Surrogate-model predictions

[surrogate r²SCAN] zinc-blende ZnSe [#216], diffusion of zinc-site tantalum via zinc vacancies, q = +1: migration barrier = 1.7 eV
[estimated r²SCAN] rhombohedral YOF [#166], manganese interstitial migration, q = +2: migration barrier = 2.01 eV